# A fitted model's guesses for known or invented materials

Calculations on Zr6FeAl2 on Si(110) with ML-r²SCAN with HSE06 band edges (remark: this method failed a lab check) yield an n-type Schottky barrier height of 0.32 eV.
With ML-r²SCAN with HSE06 band edges, we obtain for LaS deposited on ZnO(10$\bar{1}$0) (remark: this method failed a lab check) an n-type Schottky barrier height of -0.16 eV.
With ML-r²SCAN with HSE06 band edges, we obtain for Sc$_3$RuC$_4$ deposited on InGaAs$_2$(001) (remark: this method failed a lab check) an n-type Schottky barrier height of -0.31 eV.
With ML-r²SCAN with HSE06 band edges, we obtain for Rh$_2$P deposited on AlN(10$\bar{1}$0) (remark: this method failed a lab check) an n-type Schottky barrier height of 2.65 eV.
With ML-r²SCAN with HSE06 band edges, we obtain for CuSe$_2$ deposited on diamond(111) (remark: this method failed a lab check) an n-type Schottky barrier height of 3.82 eV.
Calculations on TiTe deposited on β-Ga$_2$O$_3$(100) with ML-r²SCAN with HSE06 band edges (remark: this method failed a lab check) yield an n-type Schottky barrier height of -0.02 eV.
Calculations on Pd$_2$As deposited on AlSb(001) with ML-r²SCAN with HSE06 band edges (remark: this method failed a lab check) yield an n-type Schottky barrier height of 0.98 eV.
With ML-r²SCAN with HSE06 band edges, we obtain for Gd$_5$Si$_3$ deposited on O-terminated diamond(100) (remark: this method failed a lab check; 4f levels left out) an n-type Schottky barrier height of 3.31 eV.
With ML-r²SCAN with HSE06 band edges, we obtain for LaS deposited on diamond(111) (remark: this method failed a lab check) an n-type Schottky barrier height of 3.95 eV.
Calculations on VNi$_2$Ga deposited on Si(111), with La segregation with ML-r²SCAN with HSE06 band edges (remark: this method failed a lab check) yield an n-type Schottky barrier height of 0.28 eV.
Calculations on ZrNi$_3$ deposited on AlGaN$_2$(0001) with ML-r²SCAN with HSE06 band edges (remark: this method failed a lab check) yield an n-type Schottky barrier height of 1.80 eV.
With ML-r²SCAN with HSE06 band edges, we obtain for WN deposited on Si(111), with Mg segregation (remark: this method failed a lab check) an n-type Schottky barrier height of 0.32 eV.
Calculations on Ca$_5$Au$_2$ deposited on Si(111) with ML-r²SCAN with HSE06 band edges (remark: this method failed a lab check) yield an n-type Schottky barrier height of 0.44 eV.
Calculations on ZrTe$_3$ deposited on GaN(0001) with ML-r²SCAN with HSE06 band edges (remark: this method failed a lab check) yield an n-type Schottky barrier height of 0.36 eV.
Calculations on YCu$_2$ deposited on 6H-SiC(000$\bar{1}$) with ML-r²SCAN with HSE06 band edges (remark: this method failed a lab check) yield an n-type Schottky barrier height of 1.88 eV.
With ML-r²SCAN with HSE06 band edges, we obtain for GdB$_2$ deposited on 6H-SiC(0001) (remark: this method failed a lab check; 4f levels left out) an n-type Schottky barrier height of 1.05 eV.